Estimated by a model fitted to DFT

When a defect pair of interstitial Cu and an As-on-C substitution in 4H-SiC is calculated with surrogate HSE06 hybrid DFT, the E_bind for Fermi energy at the conduction band edge (positive if bound) is 0.76 eV.

We ran ML-estimated HSE06 hybrid DFT on a defect pair of a Re-on-W substitution and a Mo-on-W substitution in tungstenite (WS₂) (space group P6₃/mmc) and found that its E_bind for Fermi energy at the valence band edge (positive if bound) is -0.18 eV.

When a defect pair of interstitial H and a Te-on-O substitution in monoclinic Ga₂O₃ is calculated with estimated HSE06 hybrid DFT, the E_bind for Fermi energy at mid-gap (positive if bound) is 0.13 eV.

When a vacancy of O next to interstitial Be in α-quartz SiO2 (space group P3221) is calculated with ML-HSE06 hybrid DFT, the E_bind for V_O⁰ + Beᵢ⁺ → (V_O-Beᵢ)⁺ (positive if bound) is 1.82 eV.

We ran surrogate HSE06 hybrid DFT on O on N's site next to interstitial O in wurtzite GaN (space group P63mc) and found that its E_bind for O_N⁺ + Oᵢ²⁻ → (O_N-Oᵢ)⁻ (positive if bound) is 2.2 eV.

When a defect pair of a P-on-O substitution and a Li-on-Al substitution in sapphire (Al₂O₃) is calculated with ML-predicted HSE06 hybrid DFT, the E_bind for Li_Al²⁻ + P_O⁺ → (Li_Al-P_O)⁻ (positive if bound) is 1.5 eV.

When a defect pair of interstitial Li and interstitial Li in Ge is calculated with ML-HSE06 hybrid DFT, the E_bind for neutral pair from neutral constituents (positive if bound) is 0 eV.

When a defect pair of interstitial Na and a Sr-on-Zr substitution in ordered Hf₀.₅Zr₀.₅O₂ (space group Pc) (ordered mixed crystal) is calculated with ML-HSE06 hybrid DFT, the E_bind for neutral pair from neutral constituents (positive if bound) is 4.31 eV.